Machine-learning estimates, not calculations

the D88 Ti₅Si₃ (101̄0)/orthorhombic Pd₃B (010) interface was studied in ML-r²SCAN+rVV10, where its work of separation W_sep equals 4 J/m2. the tetragonal CuAl₂ (101)/cubic LiBr (100) interface was studied in ML-r²SCAN+rVV10 (remark: this method failed a lab check: work of separation), where its work of separation W_sep equals 0.3 J/m2. P6222 NbGe2(10-10) on Cmc21 HfGeTe4(010) was studied in ML-r²SCAN+rVV10 (remark: this method failed a lab check: work of separation), where its work of separation W_sep equals 0.9 J/m2. Within ML-r²SCAN+rVV10, the cubic ZrB₁₂ (100)/cubic LuRh₂ (100) interface is found to have a work of separation W_sep of 4.5 J/m2. Within ML-r²SCAN+rVV10, the hexagonal Cr₂AlC (101̄0)/bcc Cr (100) interface is found to have a work of separation W_sep of 2.8 J/m2. Tl(0001) on Ta-ended Ta2AlC(0001) (211 MAX structure) was studied in ML-r²SCAN+rVV10 (remark: this method has passed no lab check, and failed one on pairs that react), where its work of separation W_sep equals 2.2 J/m2. I4/mcm Pt3Ge(101) on Fd-3m ZrMo2(111) was studied in ML-r²SCAN+rVV10, where its work of separation W_sep equals 5.4 J/m2. the β-Co (100)/orthorhombic BaCO₃ (101) interface was studied in ML-r²SCAN+rVV10 (remark: this method failed a lab check: work of separation), where its work of separation W_sep equals 0.5 J/m2.